Surrogate-model predictions

Formula & Space group & Case & Functional & Result \\
\hline
β-Ga2O3 & - & interstitial Cr next to interstitial Ga & surrogate HSE06 & binding energy at E_F = mid-gap -1.33 eV \\
4H-SiC & - & S-on-Si substitution and Ni at an interstitial site side by side & ML-HSE06 & pair binding energy at total charge 0 1.02 eV \\
sinoite (Si2N2O) & - & Li_Si-Cr_i complex & surrogate HSE06 & energy lowering upon pairing, Li_Si(-1) + Cr_i(+1) → Li_Si–Cr_i(0) 3.35 eV \\
α-Al2O3 & - & Y on Al's site next to interstitial Co & ML-estimated HSE06 & binding energy (positive if they attract) (Y_Al(0) + Co_i(0) → Y_Al–Co_i(0)) 0.48 eV \\
HfSiO4 & I41/amd & substitutional Ag on the Si sublattice paired with a V_O vacancy & ML-estimated HSE06 & binding energy with the Fermi level at the conduction band's bottom -0.8 eV \\
anatase TiO2 & - & nearest-neighbor pair of a Zr atom occupying a Ti site and W in place of one Ti atom & estimated HSE06 & neutral-state association energy -0.02 eV \\
cubic In2O3 & - & Sn-on-In substitution with the Sc_In substitutional defect as its nearest neighbour & estimated HSE06 & complex binding energy with E_F at the conduction band's bottom 0.03 eV \\
zinc-blende SiGe & - & magnesium replacing a silicon atom beside magnesium substituting for silicon, an ordered alloy & ML-estimated HSE06 & binding energy (positive if they attract) (between neutral defects) 0.3 eV \\
alpha-quartz SiO2 & P3221 & one O atom in an interstitial position paired with the Al-on-Si substitution at nearest-neighbour distance & ML-estimated HSE06 & binding energy of the pair in charge state +1 1.71 eV \\
zinc-blende CdTe & F-43m & Ca on Cd's site next to interstitial Li & ML-predicted HSE06 & stabilization energy of the pair in Ca_Cd(0) + Li_i(+1) → Ca_Cd–Li_i(+1) 0.07 eV \\
InGaZnO4 & P2/m & S_O substitutional defect as a nearest neighbour of the Nb_Zn substitutional defect, an ordered alloy & surrogate HSE06 & binding energy of the +1 complex 0.07 eV \\
polar orthorhombic HfO2 & - & Sc-on-Hf substitution paired with the Si_O substitutional defect at nearest-neighbour distance & estimated HSE06 & binding energy (positive if they attract) (Sc_Hf(-1) + Si_O(+2) → Sc_Hf–Si_O(+1)) 0.94 eV \\
3C-GaP & - & complex of aluminum at a gallium site and a Cl_P substitution & estimated HSE06 & defect-pair binding energy for Al_Ga(0) + Cl_P(+1) → Al_Ga–Cl_P(+1) 0.21 eV \\
zinc-blende InP & - & F at a P site next to an In interstitial & ML-predicted HSE06 & complex binding energy, F_P(+2) + In_i(+1) → F_P–In_i(+3) 0.64 eV \\
rock-salt MgO & - & indium at a magnesium site next to scandium replacing a magnesium atom & estimated HSE06 & binding energy in the neutral charge state 0.4 eV \\
cubic Y2O3 & Ia-3 & first-neighbour pair formed by the Zn_Y substitutional defect and Be occupying one Y site & ML-estimated HSE06 & association energy for Be_Y(+1) + Zn_Y(+1) → Be_Y–Zn_Y(+2) 1.09 eV \\
C & Fd-3m & Cl at an interstitial site next to the Fe_i defect & estimated HSE06 & fixed-charge binding energy (q = 0) 2.3 eV \\
zinc-blende ZnS & F-43m & nearest-neighbour configuration of an interstitial F atom and the Mn interstitial & surrogate HSE06 & fixed-charge binding energy for F_i(-1) + Mn_i(+2) → F_i–Mn_i(+1) 1.27 eV \\
rutile SnO2 & - & Ba atom occupying a Sn site paired with a missing O atom & ML-predicted HSE06 & association energy for Ba_Sn(0) + v_O(+2) → Ba_Sn–v_O(+2) 1.61 eV \\
wurtzite ZnO & - & Ca_Zn-S_O pair & estimated HSE06 & binding energy (positive if they attract) (between neutral defects) -0.3 eV \\
monoclinic ZrO2 & P21/c & complex of an interstitial O atom and a single Be interstitial at nearest-neighbour separation & estimated HSE06 & binding energy (positive if they attract) (Fermi level at the conduction band's bottom) 0.19 eV \\
germanium & - & beryllium atom occupying a germanium site next to interstitial lithium & estimated HSE06 & complex binding energy for total charge -1 0.65 eV \\
wurtzite BeO & - & first-neighbour pair formed by Si at a site normally held by O and Mg substituting for Be & estimated HSE06 & binding energy (positive if they attract) (between neutral defects) 0.78 eV \\
β-Si3N4 & P63/m & Zn substituting for Si and substitutional Hf on the Si site side by side & ML-predicted HSE06 & binding energy (positive if they attract) (Hf_Si(-1) + Zn_Si(-2) → Hf_Si–Zn_Si(-3)) -0.85 eV \\